Be2BaS3(100) surface (space group Cmcm, No. 63) was studied in ML-DFT (r2SCAN), where its ionization energy equals 5.34 eV.
InCsSiO4(02-21) surface (space group R3, No. 146) was studied in ML-DFT (r2SCAN), where its ionization energy equals 5.16 eV.
NbCa2O4(120) surface (space group Pbam, No. 55) was studied in ML-DFT (r2SCAN), where its ionization energy equals 2.35 eV.
The (010) surface of In7AsP6 (space group Pmna) was studied in ML-r2SCAN+rVV10, where its ionization energy equals 5.33 eV.
ScYSi2O7(001) surface (space group C2, No. 5) was studied in ML-r2SCAN+rVV10, where its ionization energy equals 7.01 eV.
Within ML-DFT (r2SCAN), Sn3Te4S2(211) surface (space group Iba2, No. 45) is found to have an ionization energy of 5.55 eV.
The (100) surface of SbAsP2PbO9 (space group C2/c) was studied in ML-r2SCAN+rVV10, where its ionization energy equals 6.77 eV.
GaGe2As(0001) surface (space group R3m, No. 160) was studied in ML-DFT (r2SCAN), where its ionization energy equals 4.89 eV.
The (111) surface of Ca2CrNbO6 (space group Fm-3m) was studied in ML-r2SCAN+U, where its ionization energy equals 4.05 eV.
Within ML-DFT (r2SCAN), the (14-50) surface of Y6SeO12 (space group R-3) is found to have an ionization energy of 5.57 eV.
Within ML-DFT (r2SCAN), diarsenic tritelluride(211) surface (space group I213, No. 199) is found to have an ionization energy of 5.23 eV.
Within ML-DFT (r2SCAN), ordered In0.4Al0.6As(010) surface (space group Cmc21, No. 36) is found to have an ionization energy of 5.35 eV.
Within ML-DFT (r2SCAN), aluminum orthotantalate(112) surface (space group I41md, No. 109) is found to have an ionization energy of 7.79 eV.
Within ML-DFT (r2SCAN), Nb2TiON4(001) surface (space group Cmcm, No. 63) is found to have an ionization energy of 5.67 eV.
The (100) surface of TlAlBr4 (space group P212121) was studied in ML-DFT (r2SCAN), where its ionization energy equals 7.21 eV.
Within ML-r2SCAN+U, silver metaborate(01-12) surface (space group R-3m, No. 166) is found to have an ionization energy of 5.65 eV.
Ca3LiSiTe4I3(10-10) surface (space group P63, No. 173) was studied in ML-DFT (r2SCAN), where its ionization energy equals 5.52 eV.
Li2GeO2(001) surface (space group P21/m, No. 11) was studied in ML-r2SCAN+rVV10, where its ionization energy equals 4.52 eV.
ordered Na5Be3Si2.5Ge1.5P9(101) surface (space group I-4, No. 82) was studied in ML-r2SCAN+D4, where its ionization energy equals 4.29 eV.
Within ML-r2SCAN+rVV10, NH4I phase III(001) surface is found to have an ionization energy of 6.16 eV.
cadmium monoxide(010) surface (space group Pnma, No. 62) was studied in ML-r2SCAN+D4, where its ionization energy equals 5.35 eV.
V2CrLiO7(10-1) surface (space group C2, No. 5) was studied in ML-r2SCAN+U, where its ionization energy equals 6.83 eV.
Within ML-DFT (r2SCAN), Ca4IrN4(001) surface (space group Pnma, No. 62) is found to have an ionization energy of 2.41 eV.
The (010) surface of Cs2NaInP2 (space group P-1) was studied in ML-r2SCAN+rVV10, where its ionization energy equals 1.82 eV.